At the ML-r2SCAN level, orthorhombic Cr₄Ga₂Zr (Cmmm) shows a formation energy of -0.12 eV per atom.
According to ML-r2SCAN, orthorhombic Au₂Ca₈Rh₃ (Cmmm) has a formation energy of -0.48 eV per atom.
At the ML-r2SCAN level, trigonal Cu₃Pt₂Ti₄ (P3̄m1) shows a formation energy of -0.48 eV per atom.
At the ML-r2SCAN level, monoclinic Ca₄Ga₃Ge₃La₄Ni₄ (C2/m) shows a formation energy of -0.59 eV per atom.
According to ML-r2SCAN+rVV10, Ba4Cr2NpTe9 (P321) has a formation energy of -1.41 eV per atom.
According to ML-r2SCAN, tetragonal La₂Mn₃Rh₄Sr (P4̄m2) has a formation energy of -0.49 eV per atom.
At the ML-r2SCAN+rVV10 level, Ni3KSe8 (P-3m1) shows a formation energy of -0.40 eV per atom.
At the ML-r2SCAN level, orthorhombic HfMn (Pmmn) shows a formation energy of -0.05 eV per atom.